# Estimates from a network trained on simulations for known or invented materials (not first-principles results)

compound	space group	theory	Δn(589 nm)
triclinic Pa2ZnF12	#2	ML-r²SCAN+U+rVV10 shifted to the HSE06 gap	0.03